Output of a DFT surrogate (not simulated directly)

## Fm-3m KI(110) on I-42d CuBS2(101)
ML-r2SCAN+rVV10 results
remark: this method failed a lab check
work of separation: 0.5 J/m^2

## trigonal V$_{2}$TiSrO$_{8}$ [P$\bar{3}$m1], single Sr ↔ Ti site swap, charge: 0
ML-DFT-r2SCAN results
site-exchange energy for two neighboring atoms: 4.0 eV